Sc2WO6 (P2/c), interstitial H by an ML model of the study of a defect (r2SCAN, against HSE06's band edges) (remark: further charges may be stable) => defect formation enthalpy at mid-gap E_F under the growth conditions most favourable to the defect -0.19 eV
Bi2MgO4 (C2/c, No. 15), O vacancy, in the growth environment that most promotes this defect by ML-r2SCAN with HSE06 band edges (remark: further charges may be stable) => ΔH_f (E_F = E_VBM + E_g/2) 0.46 eV
Ca2InO6Sb (R3, No. 146), Sb antisite on the Ca site, in the growth environment that most promotes this defect by ML-r2SCAN with HSE06 band edges (remark: further charges may be stable) => ΔH_f (E_F = E_VBM + E_g/2) -0.52 eV
Bi6MoO9Cl6 (P21/m), F on O's site, in the growth that favours it most by ML-r2SCAN with HSE06 band edges (remark: further charges may be stable) => ΔH_f (E_F = E_VBM + E_g/2) -0.55 eV
CdTe (P63mc, No. 186), substitutional Sn on the Te site by an ML model of the study of a defect (r2SCAN, against HSE06's band edges) (remark: further charges may be stable) => defect formation enthalpy at mid-gap E_F under the growth conditions most favourable to the defect 1.93 eV
ordered Mg0.25Hg0.5Cd0.25Te (I-42m, No. 121), substitutional Al on the Mg site, in the growth environment that most promotes this defect by ML-r2SCAN+rVV10 with HSE06 band edges (remark: further charges may be stable) => ΔH_f (E_F = E_VBM + E_g/2) -0.15 eV
Zn2SnSiP4 (I-4), interstitial H, in the growth that favours it most by ML-r2SCAN with HSE06 band edges (remark: further charges may be stable) => ΔH_f (E_F = E_VBM + E_g/2) 1.71 eV
Mn2SSe2Zn (Cmc21, No. 36), substitutional Ag on the Zn site, in the growth environment that most promotes this defect by ML-r2SCAN+rVV10 with HSE06 band edges (remark: further charges may be stable) => ΔH_f (E_F = E_VBM + E_g/2) 0.18 eV
AgZn2AlSe4 (I-4), Ag vacancy, in the growth that favours it most by ML-r2SCAN+rVV10 with HSE06 band edges (remark: further charges may be stable) => ΔH_f (E_F = E_VBM + E_g/2) 0.05 eV
C13H18O2 (P-1, No. 2), H interstitial, in the growth environment that most promotes this defect by ML-r2SCAN with HSE06 band edges (remark: further charges may be stable) => ΔH_f (E_F = E_VBM + E_g/2) 1.43 eV
Sr4RhTaO8 (Cmmm), Fe on Rh's site, in the growth that favours it most by ML-r2SCAN with HSE06 band edges (remark: further charges may be stable) => ΔH_f (E_F = E_VBM + E_g/2) -0.01 eV
B2Li2O10TeY2 (R-3m, No. 166), Te interstitial, in the growth environment that most promotes this defect by ML-r2SCAN with HSE06 band edges (remark: further charges may be stable) => ΔH_f (E_F = E_VBM + E_g/2) 4.74 eV
Ca2O4Ti (I4/mmm, No. 139), Ti vacancy, in the growth environment that most promotes this defect by ML-r2SCAN with HSE06 band edges (remark: further charges may be stable) => ΔH_f (E_F = E_VBM + E_g/2) 3.76 eV
Mg2SSe2Zn (Cmc21, No. 36), substitutional F on the S site, in the growth environment that most promotes this defect by ML-r2SCAN with HSE06 band edges (remark: further charges may be stable) => ΔH_f (E_F = E_VBM + E_g/2) 1.07 eV
Ba15Ce2H5In3Se20 (I4/mcm, No. 140), Ba vacancy, in the growth environment that most promotes this defect by ML-r2SCAN+rVV10 with HSE06 band edges (remark: further charges may be stable) => ΔH_f (E_F = E_VBM + E_g/2) 0.90 eV
AlGaSe5Sr2 (Cmc21, No. 36), substitutional Ti on the Ga site, in the growth environment that most promotes this defect by ML-r2SCAN+rVV10 with HSE06 band edges (remark: further charges may be stable) => ΔH_f (E_F = E_VBM + E_g/2) 0.49 eV